Machine-learning estimates, not calculations

PrMg2 (100) [Fd-3m] grown on MgO (100) [Fm-3m]
functional: surrogate r²SCAN+rVV10
remark: this method failed a lab check: work of separation
ideal work of separation: 0.88 J m-2

P6/mmm HfB2(10-11) on Fm-3m NiSi2(110)
functional: surrogate r²SCAN+rVV10
ideal work of separation: 2.84 J m-2

V3Ge (100) [Pm-3n] grown on GaSe (0001) [P6_3/mmc]
functional: surrogate r²SCAN+rVV10
remark: this method failed a lab check: work of separation
ideal work of separation: 1.29 J m-2

K2Te (110) [Fm-3m] grown on SrSnO3 (001) [Pnma]
functional: surrogate r²SCAN+rVV10
ideal work of separation: 0.84 J m-2

YSi (001) [Cmcm] grown on Co2B (110) [I4/mcm]
functional: surrogate r²SCAN+rVV10
ideal work of separation: 3.46 J m-2

ScAl3 (111) [Pm-3m] grown on Pd3Sn (111) [Pm-3m]
functional: surrogate r²SCAN+rVV10
ideal work of separation: 3.33 J m-2

CuSe2 (101) [Pnnm] grown on Rb2CaH4 (001) [I4/mmm]
functional: surrogate r²SCAN+rVV10
remark: this method failed a lab check: work of separation
ideal work of separation: 0.33 J m-2

Y2O3 (110) (bixbyite structure) covered by AgMg (110)
functional: surrogate r²SCAN+rVV10
remark: this method failed a lab check: a work of adhesion's change between two substrates
ideal work of separation: 1.41 J m-2

Cu2CdSnTe4 (001) [I-42m] grown on CaCl2 (010) [Pnnm]
functional: surrogate r²SCAN+rVV10
ideal work of separation: 0.22 J m-2

GeO2 (100) (rutile structure) covered by W (110)
functional: surrogate r²SCAN+rVV10
remark: this method failed a lab check: a work of adhesion's change between two substrates
ideal work of separation: 2.82 J m-2

TiSe (10-10) [P6_3/mmc] grown on SrNiF6 (11-20) [R-3m]
functional: surrogate r²SCAN+rVV10
remark: this method failed a lab check: work of separation
ideal work of separation: 2.55 J m-2

Pm-3m CoAl(100) on Fm-3m ScSb(100)
functional: surrogate r²SCAN+rVV10
ideal work of separation: 3.33 J m-2

NbAs (103) [I4_1md] grown on LaBr3 (11-20) [P6_3/m]
functional: surrogate r²SCAN+rVV10
remark: this method failed a lab check: work of separation
ideal work of separation: 0.36 J m-2

Pm-3m TbHg(100) on Fm-3m TaC(100)
functional: surrogate r²SCAN+rVV10
ideal work of separation: 2.53 J m-2

Fm-3m ScSb(100) on Pmmn TaNi3(001)
functional: surrogate r²SCAN+rVV10
ideal work of separation: 2.51 J m-2

Ru (0001) [P6_3/mmc] grown on YCuS2 (100) [Pnma]
functional: surrogate r²SCAN+rVV10
remark: this method failed a lab check: work of separation
ideal work of separation: 2.13 J m-2

Zr-terminated Zr2SnC (0001) (211 MAX structure) covered by Sn (100)
functional: surrogate r²SCAN+rVV10
remark: this method has passed no lab check, and failed one on pairs that react
ideal work of separation: 3.22 J m-2

ZrGe (001) [Pnma] grown on Ta (110) [Im-3m]
functional: surrogate r²SCAN+rVV10
ideal work of separation: 3.72 J m-2

K2S (111) [Fm-3m] grown on SrSb2O6 (11-20) [P-31m]
functional: surrogate r²SCAN+rVV10
ideal work of separation: 0.91 J m-2

MnIr (101) [P4/mmm] grown on Ni3N (0001) [P6_322]
functional: surrogate r²SCAN+rVV10
ideal work of separation: 4.5 J m-2

RbCl (110) [Fm-3m] grown on NaInS2 (10-14) [R-3m]
functional: surrogate r²SCAN+rVV10
ideal work of separation: 0.34 J m-2

Nb5Te4 (100) [I4/m] grown on Hf3Si2 (110) [P4/mbm]
functional: surrogate r²SCAN+rVV10
ideal work of separation: 2.72 J m-2

PtTe2 (0001) [P-3m1] grown on Cu (111) [Fm-3m]
functional: surrogate r²SCAN+rVV10
ideal work of separation: 1.44 J m-2

P63/mmc La(0001) on P3121 AlAsO4(0001)
functional: surrogate r²SCAN+rVV10
remark: this method failed a lab check: work of separation
ideal work of separation: 3.05 J m-2

Ni3Si (111) [Pm-3m] grown on CoSi (110) [P2_13]
functional: surrogate r²SCAN+rVV10
ideal work of separation: 3.67 J m-2

SrAg5 (0001) [P6/mmm] grown on NbGa3 (101) [I4/mmm]
functional: surrogate r²SCAN+rVV10
ideal work of separation: 2.18 J m-2

Hf2Ge (101) [I4/mcm] grown on Ti2O3 (11-20) [R-3c]
functional: surrogate r²SCAN+rVV10
ideal work of separation: 2.24 J m-2

TaSb2 (20-1) [C2/m] grown on PdGe (011) [Pnma]
functional: surrogate r²SCAN+rVV10
ideal work of separation: 1.54 J m-2

SrMg (100) [Pm-3m] grown on PtSi (100) [Pnma]
functional: surrogate r²SCAN+rVV10
ideal work of separation: 2.79 J m-2

P63/mmc Mo2GaC(0001) on P21 Te2O5(100)
functional: surrogate r²SCAN+rVV10
remark: this method failed a lab check: work of separation
ideal work of separation: 3.68 J m-2

PdCoO2 (01-12) [R-3m] grown on CdBr2 (0001) [P6_3mc] [4H polytype]
functional: surrogate r²SCAN+rVV10
remark: this method failed a lab check: work of separation
ideal work of separation: 0.36 J m-2

TiSb2 (110) [I4/mcm] grown on HfIr3 (111) [Pm-3m]
functional: surrogate r²SCAN+rVV10
ideal work of separation: 3.51 J m-2